- amorphous Y70Fe22B8: ML-DFT (r2SCAN) (remark: a learned potential made the glass; the modulus is about 15% above a fully relaxed glass's) Young's modulus 42 GPa
- melt-quenched amorphous Sn0.58Zn0.27Zr0.15O1.73: ML-r2SCAN+rVV10 (remark: a learned potential made the glass) Young's modulus 123 GPa
- a-Cu16Ni59Si25: ML-DFT (r2SCAN) (remark: a learned potential made the glass; the modulus is about 15% above a fully relaxed glass's) Young's modulus 124 GPa
- amorphous P40Pd32Hf28 oxide: ML-r2SCAN+rVV10 (remark: a learned potential made the glass) Young's modulus 69 GPa
- melt-quenched amorphous Ti0.51Te0.43Si0.06O2: ML-r2SCAN+rVV10 (remark: a learned potential made the glass) Young's modulus 68 GPa
- melt-quenched amorphous Ge22Sb26Se52: ML-r2SCAN+rVV10 (remark: a learned potential made the glass) Young's modulus 23 GPa
- melt-quenched amorphous Zr0.96La0.04O1.98: ML-r2SCAN+rVV10 (remark: a learned potential made the glass) Young's modulus 137 GPa
- melt-quenched amorphous La0.5Ti0.26Al0.14Zr0.1O1.68: ML-r2SCAN+rVV10 (remark: a learned potential made the glass) Young's modulus 97 GPa
- melt-quenched amorphous Al0.54Ta0.46O1.96: ML-r2SCAN+rVV10 (remark: a learned potential made the glass) Young's modulus 115 GPa
- melt-quenched amorphous Nb0.86Lu0.14OxNy (N/(N+O) = 0.5): ML-r2SCAN+rVV10 (remark: a learned potential made the glass) Young's modulus 126 GPa
- melt-quenched amorphous Ti0.82Si0.12Ge0.06O2: ML-r2SCAN+rVV10 (remark: a learned potential made the glass) Young's modulus 108 GPa
- melt-quenched amorphous Hf0.47La0.32Ta0.13Al0.08O1.865: ML-r2SCAN+rVV10 (remark: a learned potential made the glass) Young's modulus 112 GPa
- amorphous Co29N59Ta12: ML-DFT (r2SCAN) (remark: a learned potential made the glass; the modulus is about 15% above a fully relaxed glass's) Young's modulus 117 GPa
- amorphous Zn34Si31In28Ga7 oxide: ML-r2SCAN+rVV10 (remark: a learned potential made the glass) Young's modulus 89 GPa
- melt-quenched amorphous Hf0.51Ti0.38W0.11O2.11: ML-r2SCAN+rVV10 (remark: a learned potential made the glass) Young's modulus 119 GPa
- amorphous B58Ge42 oxide: ML-r2SCAN+rVV10 (remark: a learned potential made the glass) Young's modulus 33 GPa
- amorphous Ni46Ga30Si24 oxide: ML-r2SCAN+rVV10 (remark: a learned potential made the glass) Young's modulus 92 GPa
- amorphous Hf91In9 oxynitride with 34% N: ML-r2SCAN+rVV10 (remark: a learned potential made the glass) Young's modulus 158 GPa
- amorphous Ge71Hf29 oxide: ML-r2SCAN+rVV10 (remark: a learned potential made the glass) Young's modulus 70 GPa
- a-Co23Fe60Ta17: ML-DFT (r2SCAN) (remark: a learned potential made the glass; the modulus is about 15% above a fully relaxed glass's) Young's modulus 159 GPa
- melt-quenched amorphous As17Se34Ta49: ML-r2SCAN+rVV10 (remark: a learned potential made the glass) Young's modulus 82 GPa
- amorphous Sb86La14 oxide: ML-r2SCAN+rVV10 (remark: a learned potential made the glass) Young's modulus 77 GPa
- amorphous Sb41Sr16S43: ML-r2SCAN+rVV10 (remark: a learned potential made the glass) Young's modulus 28 GPa
- melt-quenched amorphous Si0.82Ti0.18OxNy (N/(N+O) = 0.79): ML-r2SCAN+rVV10 (remark: a learned potential made the glass) Young's modulus 197 GPa